Estimates, from a fitted model

The ML-estimated heat of formation of NaTi₂ is roughly -0.16 eV/atom.
ML-estimated thermal conductivity of F₈GdLi₂Sc at 300 K: 3.7 W/(m K)
NV₂ — ML-estimated longitudinal sound velocity: 8.5 km/s
HoTeO3Br; ML-estimated shear modulus; 16.7 GPa
The ML-estimated elastic stiffness c_44 of AlCoV₂ is 117 GPa (room temperature).
# room-temperature ML-estimated Debye temperature for NaNi₂P₂
value = '440 kelvins'
Ag₁.₀₀₁Ga₄.₃₈₆Se₇.₇₅₁₇S₀.₈₆₁₃ has an ML-estimated band gap of approximately 1.91 eV.
Example 2.3. Ba2SrWO6 has an ML-estimated coefficient of thermal conductivity of 0.0111 W/(cm K).